Rough figures, taken from calculations and perturbed at random

Within approximate HSE06, one O atom in an interstitial position and F at a site normally held by O side by side in polar orthorhombic HfO2 (remark: the host may rearrange around F_O–O_i(+1)) is found to have a defect-pair binding energy for F_O(+1) + O_i(0) → F_O–O_i(+1) of 0.52 eV.
A complex of a Si atom occupying a Ga site and a V_Ga vacancy in zinc-blende GaAs was studied in approximate HSE06 (remark: v_Ga can rearrange into a lower defect), where its binding energy (positive if they attract) (Si_Ga(+1) + v_Ga(-3) → Si_Ga–v_Ga(-2)) equals 1.11 eV.
Within approximate HSE06, a complex of tin on the silicon site and tellurium on the silicon site in silicon is found to have a neutral binding energy of -0.5 eV.
Si substituting for Ga and an interstitial O atom side by side in β-Ga2O3 [C2/m] was studied in approximate HSE06, where its pair binding energy for a Fermi level at mid-gap equals 0.37 eV.
The 1NN complex of the F_i defect with Ca substituting for Ga in wurtzite GaN was studied in approximate HSE06 (remark: Ca_Ga–F_i(+1) can rearrange into a lower defect; Ca_Ga–F_i can rearrange into a lower defect; F_i can rearrange into a lower defect), where its energy released by the reaction Ca_Ga(0) + F_i(+1) → Ca_Ga–F_i(+1) equals 0.96 eV.
Ge on Zr's site next to Sr on Zr's site in monoclinic ZrO2 was studied in approximate HSE06 (remark: the host may rearrange around Ge_Zr–Sr_Zr(+1); a lower state of Ge_Zr–Sr_Zr(+1) may be missing; the host may rearrange around Sr_Zr(0)), where its energy released by the reaction Ge_Zr(+1) + Sr_Zr(0) → Ge_Zr–Sr_Zr(+1) equals 1.11 eV.
A nearest-neighbor pair of Ga in place of one Si atom and Al at a Si site in α-quartz SiO2 was studied in approximate HSE06, where its binding energy for Al_Si(-1) + Ga_Si(-1) → Al_Si–Ga_Si(-2) equals -0.92 eV.
Substitutional Mg on the Al sublattice next to Mg in place of one Al atom in α-Al2O3 was studied in approximate HSE06, where its neutral complex dissociation energy equals 0.75 eV.
Within approximate HSE06, a vacant sulfur site paired with a missing sulfur atom in 2H-MoS2 [P63/mmc] is found to have a binding energy (positive if they attract) (v_S(0) + v_S(0) → v_S–v_S(0)) of -0.04 eV.
Substitutional Al on the B site paired with the Al_B substitutional defect at nearest-neighbour distance in h-BN was studied in approximate HSE06 (remark: Al_B–Al_B(-1) has rearranged away from the named sites; some electrons of Al_B(-2) may be the host's own), where its binding energy for E_F pinned at the conduction band's bottom equals 0.03 eV.
Within approximate HSE06, interstitial C next to interstitial C in 4H-SiC is found to have a binding energy (positive if they attract) (C_i(+1) + C_i(+1) → C_i–C_i(+2)) of 3.04 eV.
Zr on Al's site next to a vacancy of Al in wurtzite AlN was studied in approximate HSE06 (remark: v_Al can rearrange into a lower defect), where its binding energy (positive if they attract) (Zr_Al(+1) + v_Al(-2) → Zr_Al–v_Al(-1)) equals 1.37 eV.